Crystal & Symmetry & Method & Remark & Result \\
\hline
CsRbNa2Li12Ti4O16 & I4/m & ML-HSE06 & - & high-frequency dielectric constant 3.0 \\
amorphous Mo67Zr27Hf6 oxide & - & ML-r2SCAN+rVV10 & a learned potential made the glass & per-atom formation energy -2.7 eV per atom \\